Machine-learning estimates, not calculations

TiB₂(101̄1) on top of PmPo(100) by ML-predicted r2SCAN+rVV10 -> work of separation 1.69 J/m²
Ca(110) on top of rhombohedral LaAlO₃(101̄4) by ML-predicted r2SCAN+rVV10 (remark: this method failed a lab check: work of separation) -> work of separation 1.41 J/m²
Pm-3m TaIr3(100) on Pnma Ca2GeO4(010) by ML-predicted r2SCAN+rVV10 (remark: this method failed a lab check: work of separation) -> work of separation 1.55 J/m²
PtIn₂(110) on top of In(101) by ML-predicted r2SCAN+rVV10 -> work of separation 1.44 J/m²
Cu(001) coating on Y₂SiO₅(1̄11) (X2 oxyorthosilicate structure) by ML-predicted r2SCAN+rVV10 (remark: this method failed a lab check: a work of adhesion's change between two substrates) -> work of separation 1.06 J/m²
Hf(0001) coating on B-terminated YB₂(0001) (aluminium diboride structure) by ML-predicted r2SCAN+rVV10 (remark: this method has passed no lab check, and failed one on pairs that react) -> work of separation 7.56 J/m²
LaH₂(111) on top of NaN₃(011̄2) by ML-predicted r2SCAN+rVV10 (remark: this method failed a lab check: work of separation) -> work of separation 0.63 J/m²
V₃Sb(100) on top of GeS(100) by ML-predicted r2SCAN+rVV10 (remark: this method failed a lab check: work of separation) -> work of separation 2.29 J/m²
VNi₃(101) on top of Nb₃B₂(110) by ML-predicted r2SCAN+rVV10 -> work of separation 5.39 J/m²
HfSiS(001) on top of In₂O₃(100) by ML-predicted r2SCAN+rVV10 (remark: this method failed a lab check: work of separation) -> work of separation 1.24 J/m²
ZrMo₂(111) on top of LuS(100) by ML-predicted r2SCAN+rVV10 -> work of separation 2.41 J/m²
YMg(110) on top of HfIr₃(110) by ML-predicted r2SCAN+rVV10 -> work of separation 4.7 J/m²
HfRu(110) on top of LaPt₂(100) by ML-predicted r2SCAN+rVV10 -> work of separation 3.55 J/m²
HfN(100) on top of V₃Sb(110) by ML-predicted r2SCAN+rVV10 -> work of separation 4.18 J/m²
SrTl(110) on top of TlI(001) by ML-predicted r2SCAN+rVV10 (remark: this method failed a lab check: work of separation) -> work of separation 0.71 J/m²
I4/mmm Gd2BiO2(001) on Pnma NiSi(001) by ML-predicted r2SCAN+rVV10 -> work of separation 2.52 J/m²